# Surrogate-model predictions for possibly hypothetical materials

At the ML-r²SCAN with HSE06 band edges level, Co_In in In3PO4 (P63) (remark: further charges may be stable) shows an acceptor level (0/−1) above Ev of 0.83 eV.
At the ML-r²SCAN with HSE06 band edges level, Zr_Si in full-Heusler TiFe2Si (remark: further charges may be stable) shows an acceptor level (0/−1) above Ev of 0.72 eV.
At the ML-DD-RSH-CAM level, Al_C in C5H6NO3P (Pna21) (remark: further charges may be stable) shows an acceptor level (0/−1) above Ev of 4.26 eV.
According to ML-DD-RSH-CAM, Pt on Ta's site in Ta6O13(TeO3)2 (P63/m) (remark: further charges may be stable) has an acceptor level (0/−1) above Ev of 1.78 eV.